crystal  symmetry  case  theory  ionization energy [eV]
monoclinic LiFeCl4  #14  (100) face, from the bulk band edges  ML-HSE  8.78
trigonal ScCeAsO6  #163  (10-10) face, from the bulk band edges  ML-r²SCAN  6.69
orthorhombic YCrO3  -  (121) face, from the bulk band edges  ML-r²SCAN+U  5.92
monoclinic Ba2InAg2BSe6  #12  (10-1) face, from the bulk band edges  ML-r²SCAN+rVV10  4.73